Machine-learning estimates, not calculations

ML-estimated HSE run on 4H-silicon carbide, Li-vacancy pair (Li_{i}–V_{C}) finished: E_b (energy released on pairing) for E_F at midgap = 1.21 eV
estimated HSE run on m-hafnia, O-P pair (O_{i}–P_{Hf}) finished: E_b (energy released on pairing) for (P_{Hf}-O_{i})⁻¹ formed from P_{Hf}⁺¹ + O_{i}⁻² = 1.37 eV
ML-predicted HSE run on diamond-cubic Ge (Fd-3m), B on Ge's site next to Cr on Ge's site finished: E_b (energy released on pairing) for neutral defects = 0 eV
ML-estimated HSE run on Cu2O (Pn-3m), As on O's site next to Cl on O's site finished: E_b (energy released on pairing) for (As_{O}-Cl_{O})⁺¹ formed from As_{O}⁰ + Cl_{O}⁺¹ = 0.24 eV
ML-predicted HSE run on wurtzite zinc(II) oxide (P6_3mc, No. 186), La-In pair (La_{Zn}–In_{Zn}) finished: E_b (energy released on pairing) for E_F at the CBM = -0.43 eV
ML-HSE run on zincblende gallium(III) arsenide (F-43m, No. 216), In-Ba pair (In_{Ga}–Ba_{Ga}) finished: E_b (energy released on pairing) for (Ba_{Ga}-In_{Ga})⁰ formed from Ba_{Ga}⁰ + In_{Ga}⁰ = 0.04 eV
ML-estimated HSE run on tetragonal STO (I4/mcm, No. 140), Be-Te pair (Be_{i}–Te_{O}) finished: E_b (energy released on pairing) for E_F at midgap = 0.06 eV
surrogate HSE run on low quartz (silicon dioxide), Zr-Cu pair (Zr_{Si}–Cu_{Si}) finished: E_b (energy released on pairing) for (Cu_{Si}-Zr_{Si})⁰ formed from Cu_{Si}⁰ + Zr_{Si}⁰ = 0.76 eV